Surrogate-model predictions

ML-predicted HSE06 predicts that the O_N substitutional defect as a nearest neighbour of the Se_N substitutional defect in cubic BN has a pair binding energy at total charge 0 of 1.72 eV.
ML-HSE06 predicts that the O_Ti-Sb_Ti pair in anatase TiO2 (I41/amd) has a binding energy for O_Ti(-2) + Sb_Ti(+1) → O_Ti–Sb_Ti(-1) of 0.58 eV.